Estimates for ideal, clean interfaces

Fd-3m Ti2C(110) on P42/nmc ZrO2(001) | ML-estimated r2SCAN+rVV10 (remark: this method failed a lab check: work of separation) | work of separation: 2.3 J/m²
P42/mnm CrO2(101) on Fm-3m Ir(111) | ML-estimated r2SCAN+rVV10 | work of separation: 2.1 J/m²
monoclinic Ni₃Sn₄(20-1) on top of cubic TbHg(100) | ML-estimated r2SCAN+rVV10 | work of separation: 3 J/m²
rock-salt ThSe(100) on top of trigonal Ta₂C(10-10) | ML-estimated r2SCAN+rVV10 | work of separation: 3.3 J/m²
cubic Pd₃Sn(111) on top of cubic HfO₂(111) | ML-estimated r2SCAN+rVV10 (remark: this method failed a lab check: work of separation) | work of separation: 0.7 J/m²
fcc Cu(111) on top of cubic BaF₂(110) | ML-estimated r2SCAN+rVV10 (remark: this method failed a lab check: work of separation) | work of separation: 0.4 J/m²
tetragonal TiSb₂(112) on top of CsCl-type YbIn(111) | ML-estimated r2SCAN+rVV10 | work of separation: 1.8 J/m²
tetragonal Sr₂TiO₄(001) on top of monoclinic Bi₂In₄S₉(100) | ML-estimated r2SCAN+rVV10 | work of separation: 0.5 J/m²